Neural-network predictions for materials that may not exist:

Task: estimate the ML-r2SCAN result for a (11-20)-oriented FeCa2O2N surface (space group R3m, #160).
Answer: ionization energy 3.24 eV

Task: estimate the ML-r2SCAN result for V6LuS8 (space group P2/m, #10).
Answer: estimated VBM–CBM gap 0.05 eV

Q: What does ML-r²SCAN+rVV10 give for a (001)-oriented In2ZnSc surface (space group I4/mmm, #139)?
A: The surface energy per unit area is 1.25 J/m².

Q: What does ML-HSE06 give for amorphous S61La39 oxynitride with 30% N (remark: a learned potential made the glass)?
A: The estimated E_gap (incl. tail states) is 4.19 eV.

Task: estimate the ML-r²SCAN+U and HSE06 result for MnYBO5 (space group P-1, #2).
Answer: static dielectric constant ε_0 14.9

Q: What does ML-r²SCAN+rVV10 give for YPoGePd (space group P-31m, #162)?
A: The bulk modulus K is 56 GPa.

Q: What does ML-r2SCAN give for zirconium dissolved at low concentration in niobium?
A: The enthalpy of solution from the pure element is 0.41 eV.

Task: estimate the ML-r²SCAN and r²SCAN+rVV10 result for HfRaSe3 (space group Pnma, #62).
Answer: static dielectric constant ε_0 40.8

Task: estimate the ML-HSE06 result for F_O in Bi2BaB4O10 (space group P21/c, #14) (remark: further charges may be stable).
Answer: (0/+) level relative to the valence band maximum 3.62 eV

Task: estimate the ML-r²SCAN with HSE06 band edges result for a film of Hf2Ga3 on GaAs(001) (remark: this method failed a lab check).
Answer: Schottky barrier to the conduction band 0.58 eV

Task: estimate the ML-r²SCAN+rVV10 result for CaSn2TeSe3 (space group I4mm).
Answer: E_form -0.86 eV per atom

Task: estimate the ML-HSE06 result for Rb2ZnH4 (space group I4/mmm).
Answer: ε_inf 2.88